{"formula": "CoF6Sc", "sg": "R-3", "xc": "ML-r²SCAN", "elastic constant (C11) [GPa]": 64}
{"formula": "H2Cr2O7", "sg": "C2/c", "xc": "ML-r2SCAN+U", "elastic constant (C11) [GPa]": 37}
{"formula": "Cu2S2SnTe2Zn", "sg": "C2", "xc": "ML-r2SCAN+rVV10", "elastic constant (C11) [GPa]": 96}
{"formula": "Y2MnPt4Ga3", "sg": "P-4m2", "xc": "ML-r²SCAN", "elastic constant (C11) [GPa]": 163}
{"formula": "GeInSc2Y", "sg": "Cmcm", "xc": "ML-r²SCAN", "elastic constant (C11) [GPa]": 118}
{"formula": "CrIr3Ti4", "sg": "I4/mmm", "xc": "ML-r²SCAN", "elastic constant (C11) [GPa]": 337}
{"formula": "CuNiSb", "sg": "F-43m", "xc": "ML-r²SCAN", "elastic constant (C11) [GPa]": 167}
{"formula": "La2RuY3Zn3", "sg": "P-62m", "xc": "ML-r²SCAN", "elastic constant (C11) [GPa]": 84}
{"formula": "Au2DySn2", "sg": "I4/mmm", "xc": "ML-r²SCAN", "elastic constant (C11) [GPa]": 106}
{"formula": "BIn2Y", "sg": "P6_222", "xc": "ML-r²SCAN", "elastic constant (C11) [GPa]": 126}
{"formula": "Ni2Si2Y", "sg": "I4/mmm", "xc": "ML-r²SCAN", "elastic constant (C11) [GPa]": 253}
{"formula": "BaS2Se2Tb2", "sg": "P2/m", "xc": "ML-r2SCAN+rVV10", "elastic constant (C11) [GPa]": 93}
{"formula": "Hf3Os", "sg": "Pm-3n", "xc": "ML-r²SCAN", "elastic constant (C11) [GPa]": 236}
{"formula": "Bi2SiTi4", "sg": "I4_1md", "xc": "ML-r2SCAN+rVV10", "elastic constant (C11) [GPa]": 167}
{"formula": "CoO6Sr2Ti", "sg": "Fm-3m", "xc": "ML-r2SCAN+U", "elastic constant (C11) [GPa]": 333}
{"formula": "Sr2MnNbO6", "sg": "P21/c", "xc": "ML-r2SCAN+U", "elastic constant (C11) [GPa]": 259}
{"formula": "Sm6LuInPdRh4", "sg": "Amm2", "xc": "ML-r²SCAN", "elastic constant (C11) [GPa]": 119}
{"formula": "CaIn3Pd4", "sg": "P4/mmm", "xc": "ML-r²SCAN", "elastic constant (C11) [GPa]": 161}
{"formula": "CrMnO6P", "sg": "P4_2nm", "xc": "ML-r2SCAN+U", "elastic constant (C11) [GPa]": 343}
{"formula": "Y4LiS2", "sg": "Cmcm", "xc": "ML-r²SCAN", "elastic constant (C11) [GPa]": 104}
{"formula": "GeNi6Pt", "sg": "Fm-3m", "xc": "ML-r²SCAN", "elastic constant (C11) [GPa]": 298}
{"formula": "BaCr2F12Mn2", "sg": "R3m", "xc": "ML-r²SCAN", "elastic constant (C11) [GPa]": 101}
{"formula": "Cd3Si2Se6", "sg": "P-31c", "xc": "ML-r²SCAN", "elastic constant (C11) [GPa]": 88}
{"formula": "Pd6Ru", "sg": "C2/m", "xc": "ML-r²SCAN", "elastic constant (C11) [GPa]": 280}
{"formula": "Al3La5Mg4O2", "sg": "Fmm2", "xc": "ML-r²SCAN", "elastic constant (C11) [GPa]": 101}
{"formula": "Cs3Ni13B2", "sg": "P6/mmm", "xc": "ML-r²SCAN", "elastic constant (C11) [GPa]": 112}
{"formula": "HfMg3N6Zr2", "sg": "C2/m", "xc": "ML-r²SCAN", "elastic constant (C11) [GPa]": 427}
{"formula": "Pd13Pt2", "sg": "P-1", "xc": "ML-r²SCAN", "elastic constant (C11) [GPa]": 274}
{"formula": "AlSc6Sn", "sg": "P4/mmm", "xc": "ML-r²SCAN", "elastic constant (C11) [GPa]": 108}
{"formula": "Ge3Ta8", "sg": "C2/m", "xc": "ML-r²SCAN", "elastic constant (C11) [GPa]": 324}
{"formula": "Sr2Au4Ir3Al", "sg": "P-4m2", "xc": "ML-r²SCAN", "elastic constant (C11) [GPa]": 164}
{"formula": "Ca3MgO24Pd4Te4", "sg": "P321", "xc": "ML-r²SCAN", "elastic constant (C11) [GPa]": 222}